Surrogate-model predictions

| Compound | Symmetry | Case | Functional | Remark | Result |
|---|---|---|---|---|---|
| zincblende cadmium telluride | - | cobalt diffusing interstitially, charge state +3 | ML-r2SCAN meta-GGA | - | migration barrier 0.81 eV |
| monoclinic HZO | Pc, monoclinic | silver incorporated on the hafnium sublattice adjacent to rhenium incorporated on the hafnium sublattice, alloy in an ordered configuration | ML-estimated HSE06 hybrid DFT | - | association energy for Ag$_\text{Hf}$′′′ + Re$_\text{Hf}^{•}$ ⇌ (Ag$_\text{Hf}$-Re$_\text{Hf}$)′′ (positive means attraction) 0.62 eV |
| α-quartz SiO2 | P3221 | F on O's site next to interstitial Li | ML-predicted HSE06 hybrid DFT | - | association energy for Fermi energy at mid-gap (positive means attraction) -0.82 eV |
| C-type scandium oxide | - | sulfur incorporated on the oxygen sublattice adjacent to tin incorporated on the scandium sublattice | surrogate HSE06 hybrid DFT | - | association energy for neutral pair from neutral constituents (positive means attraction) 0.55 eV |
| β-silicon nitride | - | lanthanum incorporated on the silicon sublattice adjacent to yttrium incorporated on the silicon sublattice | estimated HSE06 hybrid DFT | shallow levels aren't counted | trap depth E$_c$ − E$_t$ (+2/+1) 5.75 eV |
| zincblende indium phosphide | - | chlorine diffusing interstitially, charge state +3 | ML-predicted r2SCAN meta-GGA | - | migration barrier 1.64 eV |
| 4H-silicon carbide | - | nickel diffusing interstitially, charge state +1 | surrogate r2SCAN meta-GGA | - | migration barrier 1.73 eV |
| monoclinic zirconia | - | aluminum incorporated on the zirconium sublattice adjacent to a vacancy on the zirconium sublattice | ML-predicted HSE06 hybrid DFT | shallow levels aren't counted | trap level E$_t$ − E$_v$ (−3/−5) 2.31 eV |
| germanium-I | - | substitutional carbon adjacent to substitutional antimony | surrogate HSE06 hybrid DFT | shallow levels aren't counted | trap depth E$_c$ − E$_t$ (0/−1) 0.08 eV |
| rocksalt magnesium oxide | - | platinum diffusing interstitially, charge state +2 | estimated r2SCAN meta-GGA | - | migration barrier 1.03 eV |
| baddeleyite-type hafnium oxide | - | lutetium incorporated on the hafnium sublattice adjacent to interstitial potassium | ML-estimated HSE06 hybrid DFT | - | association energy for neutral pair from neutral constituents (positive means attraction) 5.43 eV |
| β-gallium oxide | - | gallium-vacancy-assisted migration of gallium-site phosphorus, charge state -1 | ML-estimated HSE06 hybrid DFT | - | migration barrier 3.73 eV |
| sinoite (disilicon dinitride oxide) | - | vacancy on the oxygen sublattice adjacent to interstitial chromium | ML-predicted HSE06 hybrid DFT | - | association energy for V$_\text{O}^{×}$ + Cr$_\text{i}^{••}$ ⇌ (V$_\text{O}$-Cr$_\text{i}$)$^{••}$ (positive means attraction) 1.28 eV |
| wurtzite zinc oxide | - | carbon incorporated on the oxygen sublattice adjacent to interstitial lithium | ML-predicted HSE06 hybrid DFT | - | association energy for Fermi energy at the conduction band edge (positive means attraction) 0.82 eV |
| zincblende SiGe | - | silver incorporated on the germanium sublattice adjacent to a vacancy on the silicon sublattice, alloy in an ordered configuration | estimated HSE06 hybrid DFT | - | association energy for Ag$_\text{Ge}$′ + V$_\text{Si}$′ ⇌ (Ag$_\text{Ge}$-V$_\text{Si}$)′′ (positive means attraction) 1.65 eV |
| α-quartz germanium dioxide | - | antimony diffusing interstitially, charge state -1 | ML-predicted HSE06 hybrid DFT | - | migration barrier 1.16 eV |
| Ru | P63/mmc | Li migration by the vacancy mechanism, hcp, on Ru's site, paired with a vacancy of Ru | ML-predicted r2SCAN meta-GGA | - | migration barrier 1.91 eV |
| hexagonal gallium nitride | - | interstitial beryllium adjacent to a gallium interstitial | surrogate HSE06 hybrid DFT | - | association energy for Be$_\text{i}^{••}$ + Ga$_\text{i}^{•}$ + e⁻ ⇌ (Be$_\text{i}$-Ga$_\text{i}$)$^{••}$ (positive means attraction) 0.09 eV |
| corundum alumina | - | arsenic diffusing interstitially, charge state 0 | estimated r2SCAN meta-GGA | - | migration barrier 1.61 eV |
| diamond cubic silicon | Fd$\bar{3}$m, cubic | substitutional silver adjacent to substitutional phosphorus | estimated HSE06 hybrid DFT | shallow levels aren't counted | trap depth E$_c$ − E$_t$ (+1/0) 0.83 eV |
| zircon-type ZrSiO$_4$ | - | gallium diffusing interstitially, charge state +1 | surrogate r2SCAN meta-GGA | - | migration barrier 0.19 eV |
| cubic indium oxide | - | bromine incorporated on the oxygen sublattice adjacent to hafnium incorporated on the indium sublattice | estimated HSE06 hybrid DFT | - | association energy for Br$_\text{O}^{•••}$ + Hf$_\text{In}^{•}$ ⇌ (Br$_\text{O}$-Hf$_\text{In}$)$^{••••}$ (positive means attraction) -1.09 eV |
| anatase (titanium dioxide) | - | aluminum incorporated on the titanium sublattice adjacent to phosphorus incorporated on the titanium sublattice | ML-HSE06 hybrid DFT | - | association energy for Al$_\text{Ti}^{×}$ + P$_\text{Ti}^{•}$ ⇌ (Al$_\text{Ti}$-P$_\text{Ti}$)$^{•}$ (positive means attraction) 0.34 eV |
| zincblende boron nitride | - | boron-vacancy-assisted migration of boron-site niobium, charge state -1 | estimated r2SCAN meta-GGA | - | migration barrier 3.91 eV |